Machine-learning estimates, not calculations

Q: What does surrogate r2SCAN+rVV10 give for Pm-3m LaZn(110) on Cmcm YGe3(010)?
A: The work of separation per unit area is 2.48 J/m2.

Q: What does surrogate r2SCAN+rVV10 give for HfN(100) (Fm-3m)/Bi₂Ru₂O₇(100) (Fd-3m)?
A: The work of separation per unit area is 3.27 J/m2.

Task: estimate the surrogate r2SCAN+rVV10 result for PtSn₂(111) (Fm-3m)/Cu₂S(102) (P4₃2₁2) (remark: this method failed a lab check: work of separation).
Answer: work of separation per unit area 0.93 J/m2

Task: estimate the surrogate r2SCAN+rVV10 result for YSi₂(001) (I4₁/amd)/SrNb₂O₆(011) (P2₁/c) (remark: this method failed a lab check: work of separation).
Answer: work of separation per unit area 0.8 J/m2

Task: estimate the surrogate r2SCAN+rVV10 result for GaP(110) (F-43m)/SrN₆(001) (Fddd).
Answer: work of separation per unit area 0.59 J/m2

Task: estimate the surrogate r2SCAN+rVV10 result for P6/mmm YSi2(10-10) on Fd-3m LaPt2(111).
Answer: work of separation per unit area 2.95 J/m2

Q: What does surrogate r2SCAN+rVV10 give for PrMg(100) (Pm-3m)/AlP(100) (F-43m) (remark: this method failed a lab check: work of separation)?
A: The work of separation per unit area is 2.91 J/m2.

Task: estimate the surrogate r2SCAN+rVV10 result for Pr₂O₂S(0001) (P-3m1)/HgF₂(111) (Fm-3m).
Answer: work of separation per unit area 1.78 J/m2

Q: What does surrogate r2SCAN+rVV10 give for Pnma BaCO3(001) on Fm-3m SnF3(111)?
A: The work of separation per unit area is 0.82 J/m2.

Task: estimate the surrogate r2SCAN+rVV10 result for Fm-3m Rb2SnCl6(100) on I41/a AgTcO4(112).
Answer: work of separation per unit area 0.36 J/m2

Task: estimate the surrogate r2SCAN+rVV10 result for BaTiO₃(11-20) (R3m)/NaCl(100) (Fm-3m).
Answer: work of separation per unit area 0.51 J/m2

Q: What does surrogate r2SCAN+rVV10 give for Pd(001)/AlN(10−10) (remark: this method failed its lab check)?
A: The interface separation energy is 2.84 J/m2.

Q: What does surrogate r2SCAN+rVV10 give for TaS₃(10-1) (P2₁/m)/LaSn₃(110) (Pm-3m)?
A: The work of separation per unit area is 0.91 J/m2.

Q: What does surrogate r2SCAN+rVV10 give for NiB(010) (Cmcm)/NbO(110) (Pm-3m)?
A: The work of separation per unit area is 1.64 J/m2.

Q: What does surrogate r2SCAN+rVV10 give for Cu₂GeTe₃(101) (Imm2)/Pm(0001) (P6₃/mmc)?
A: The work of separation per unit area is 2.28 J/m2.

Q: What does surrogate r2SCAN+rVV10 give for SiC(111)B (F-43m)/MoS₂(0001) (P6₃/mmc)?
A: The work of separation per unit area is 0.59 J/m2.